# Learned estimates of DFT results for real and hypothetical materials (not calculations)

Task: estimate the ML-r2SCAN result for Be2Si5O12 (P4/mmm).
Answer: elastic stiffness constant C13 65 GPa

Q: What does ML-r2SCAN and HSE06 give for orthorhombic ReY3O7 (Amm2, orthorhombic)?
A: The elastic stiffness constant C13 is 90 GPa.

Task: estimate the ML-r2SCAN result for rhombohedral Al4Ir3 (R-3m, rhombohedral).
Answer: elastic stiffness constant C13 131 GPa

Task: estimate the ML-r2SCAN+U result for monoclinic PbP2O7 (C2/c, monoclinic).
Answer: elastic stiffness constant C13 40 GPa